Surrogate-model predictions

1. Fm-3m Ir(111) on Fm-3m SrCl2(111): estimated r2SCAN+rVV10 (remark: this method failed a lab check: work of separation) work of interfacial separation 0.63 J/m²
2. YCu5(0001) (P6/mmm)/ScS(100) (Fm-3m): estimated r2SCAN+rVV10 work of interfacial separation 1.45 J/m²
3. Cu(001)/MnP-type PtSi(011) stack: estimated r2SCAN+rVV10 (remark: this method has passed no lab check, and failed one on pairs that react) work of separation (WoS) 2.88 J/m²
4. Pt5Se4(001) (P21/c)/CaTe(100) (Fm-3m): estimated r2SCAN+rVV10 (remark: this method failed a lab check: work of separation) work of interfacial separation 0.84 J/m²
5. Ce(111)/anti-rutile-type Ti2N(110) stack: estimated r2SCAN+rVV10 (remark: this method has passed no lab check, and failed one on pairs that react) work of separation (WoS) 2.89 J/m²
6. Cu(110) (Fm-3m)/PbSe(111) (Fm-3m): estimated r2SCAN+rVV10 (remark: this method failed a lab check: work of separation) work of interfacial separation 1.26 J/m²
7. MgGeP2(100) (I-42d)/Ge2ON2(100) (Cmc21): estimated r2SCAN+rVV10 work of interfacial separation 2.62 J/m²
8. Fe(110) (Im-3m)/CoGa(110) (Pm-3m): estimated r2SCAN+rVV10 work of interfacial separation 4.71 J/m²